Q: What does ML-DFT (r2SCAN) give for the Hf₃Si₂/InGaP₂(110) interface?
A: The interface energy per unit area is 0.43 J m-2.

Q: What does ML-DFT (r2SCAN) give for the ZrGe/β-Ga₂O₃(001) interface?
A: The interface energy per unit area is -1.86 J m-2.

Task: estimate the ML-DFT (r2SCAN) result for the Ni₃B/CdSe(101̄0) interface.
Answer: interface energy per unit area 1.38 J m-2

Q: What does ML-DFT (r2SCAN) give for the GdSi₂/BeTe(001) interface?
A: The interface energy per unit area is -0.42 J m-2.

Q: What does ML-DFT (r2SCAN) give for the RhIn/BeTe(001) interface?
A: The interface energy per unit area is 0.79 J m-2.

Q: What does ML-DFT (r2SCAN) give for the Zr₅Pb₃/Ge(111) interface?
A: The interface energy per unit area is -0.34 J m-2.

Q: What does ML-DFT (r2SCAN) give for the VP/Si(110) interface?
A: The interface energy per unit area is 1.55 J m-2.

Q: What does ML-DFT (r2SCAN) give for the Ta₃Sn/BeTe(110) interface?
A: The interface energy per unit area is 1.04 J m-2.

Q: What does ML-DFT (r2SCAN) give for YIr2 on GaN(000-1)?
A: The interface energy per unit area is 1.14 J m-2.

Q: What does ML-DFT (r2SCAN) give for the TiAl₂/Si(001) interface, with segregated Cl?
A: The interface energy per unit area is 0.83 J m-2.

Task: estimate the ML-DFT (r2SCAN) result for the Cu/BAs(001) interface.
Answer: interface energy per unit area 1.14 J m-2

Q: What does ML-DFT (r2SCAN) give for the YIn₃/GaSb(110) interface?
A: The interface energy per unit area is 0.32 J m-2.